Estimates for ideal, clean interfaces

Crystal & Method & Work of interfacial separation [J/m^2] \\
\hline
zirconium monosulfide (001) (P4/nmm) with a tantalum ditelluride (20-1) (C2/m) overlayer & ML-estimated r2SCAN+rVV10 & 0.5 \\